A fitted model's guesses for possibly hypothetical materials.

When N on Te's site in TeO3 (R-3c) is calculated with ML-HSE06 (remark: further charges may be stable), the (0/1-) defect level above the top of the valence band is 2.0 eV.
We ran ML-DD-RSH-CAM on the Va_O defect in CaSi(GdO3)2 (R-3) (remark: further charges may be stable) and found that its (0/1-) defect level above the top of the valence band is 6.6 eV.
When the N_O defect in silicon(IV) oxide (P3_221) is calculated with ML-r2SCAN with HSE06 band edges (remark: further charges may be stable), the (0/1-) defect level above the top of the valence band is 3.8 eV.
When the O_Br defect in Ba2Ti4O9Br2 (C2/m) is calculated with ML-r2SCAN with HSE06 band edges (remark: further charges may be stable), the (0/1-) defect level above the top of the valence band is 1.2 eV.
We ran ML-HSE06 on the As_i defect in ordered In0.125Al0.875As (F-43m) (remark: further charges may be stable) and found that its (0/1-) defect level above the top of the valence band is 1.2 eV.
We ran ML-r2SCAN+rVV10 with HSE06 band edges on Zn vacancy in Mg3Zn2SnTe4Se2 (Cm) (remark: further charges may be stable) and found that its (0/1-) defect level above the top of the valence band is 0.2 eV.
When the Si_B defect in YBO2Se (Cmc2_1) is calculated with ML-DD-RSH-CAM (remark: further charges may be stable), the (0/1-) defect level above the top of the valence band is 2.3 eV.
We ran ML-r2SCAN with HSE06 band edges on the P_N defect in LiBeN (P2_1/c) (remark: further charges may be stable) and found that its (0/1-) defect level above the top of the valence band is 4.0 eV.
When the Au_In defect in Ag2ZnIn2S5 (Cm) is calculated with ML-r2SCAN with HSE06 band edges (remark: further charges may be stable), the (0/1-) defect level above the top of the valence band is 0.4 eV.
We ran ML-DD-RSH-CAM on the Va_O defect in NZP-type calcium zirconium phosphate (remark: further charges may be stable) and found that its (0/1-) defect level above the top of the valence band is 7.6 eV.
We ran ML-HSE06 on the Va_Ca defect in Ca3Be2C4Se (Cmmm) (remark: further charges may be stable) and found that its (0/1-) defect level above the top of the valence band is 0.1 eV.
We ran ML-r2SCAN with HSE06 band edges on the Al_i defect in Sr2AlH7 (C2/c) (remark: further charges may be stable) and found that its (0/1-) defect level above the top of the valence band is 3.5 eV.
When the Va_P defect in ordered GaAs0.875P0.125 (F-43m) is calculated with ML-HSE06 (remark: further charges may be stable), the (0/1-) defect level above the top of the valence band is 0.9 eV.
We ran ML-r2SCAN with HSE06 band edges on the N_O defect in lutetium orthotantalate (P2/c) (remark: further charges may be stable) and found that its (0/1-) defect level above the top of the valence band is 1.9 eV.
When the In_Se defect in copper indium selenide (I-42d) is calculated with ML-r2SCAN with HSE06 band edges (remark: further charges may be stable), the (0/1-) defect level above the top of the valence band is 0.9 eV.
We ran ML-r2SCAN with HSE06 band edges on the Au_S defect in CuInSeS (Cc) (remark: further charges may be stable) and found that its (0/1-) defect level above the top of the valence band is 0.7 eV.
We ran ML-r2SCAN with HSE06 band edges on Rb on F's site in RbHgF2 (Pm) (remark: further charges may be stable) and found that its (0/1-) defect level above the top of the valence band is 2.7 eV.
We ran ML-HSE06 on the As_Se defect in Th2Se5 (Pbcn) (remark: further charges may be stable) and found that its (0/1-) defect level above the top of the valence band is 0.0 eV.
When the Va_Ca defect in Ca2ZnP2 (Cmc2_1) is calculated with ML-DD-RSH-CAM (remark: further charges may be stable), the (0/1-) defect level above the top of the valence band is 0.1 eV.
We ran ML-HSE06 on Ga on Ge's site in Ag4HgGe2S7 (Cc) (remark: further charges may be stable) and found that its (0/1-) defect level above the top of the valence band is 0.1 eV.
We ran ML-r2SCAN+rVV10 with HSE06 band edges on the Hf_As defect in ordered In0.5Ga0.5As (P-4m2) (remark: further charges may be stable) and found that its (0/1-) defect level above the top of the valence band is 0.4 eV.
When the Va_S defect in Si7Se12S2 (I-4) is calculated with ML-r2SCAN with HSE06 band edges (remark: further charges may be stable), the (0/1-) defect level above the top of the valence band is 3.0 eV.
We ran ML-HSE06 on the C_O defect in trirutile-type magnesium ditantalate (remark: further charges may be stable) and found that its (0/1-) defect level above the top of the valence band is 2.5 eV.
We ran ML-r2SCAN+rVV10 with HSE06 band edges on the Cr_Ti defect in TiSnO3 (P2_1/m) (remark: further charges may be stable) and found that its (0/1-) defect level above the top of the valence band is 1.5 eV.
We ran ML-r2SCAN with HSE06 band edges on N vacancy in Ga2AlN3 (Imm2) (remark: further charges may be stable) and found that its (0/1-) defect level above the top of the valence band is 3.6 eV.
We ran ML-r2SCAN+rVV10 with HSE06 band edges on the Cl_S defect in SiSeS (P-3m1) (remark: further charges may be stable) and found that its (0/1-) defect level above the top of the valence band is 1.7 eV.
We ran ML-HSE06 on V on Se's site in BaSrOSe (Pca21) (remark: further charges may be stable) and found that its (0/1-) defect level above the top of the valence band is 2.7 eV.
We ran ML-HSE06 on Cu on Mg's site in Hg2MgTe3 (Cmc21) (remark: further charges may be stable) and found that its (0/1-) defect level above the top of the valence band is 0.2 eV.
When the Ge_Sb defect in ordered AlSb0.75As0.25 (P-43m) is calculated with ML-r2SCAN+rVV10 with HSE06 band edges (remark: further charges may be stable), the (0/1-) defect level above the top of the valence band is 0.1 eV.
When the Si_Bi defect in Bi3InSn2Se8 (C2/m) is calculated with ML-r2SCAN+rVV10 with HSE06 band edges (remark: further charges may be stable), the (0/1-) defect level above the top of the valence band is 0.5 eV.
When Li on Hg's site in HgZn3Se4 (Pmn21) is calculated with ML-DD-RSH-CAM (remark: further charges may be stable), the (0/1-) defect level above the top of the valence band is 0.1 eV.
We ran ML-r2SCAN+rVV10 with HSE06 band edges on the Va_Ga defect in K2Li3GaO4 (P2_1/c) (remark: further charges may be stable) and found that its (0/1-) defect level above the top of the valence band is 2.0 eV.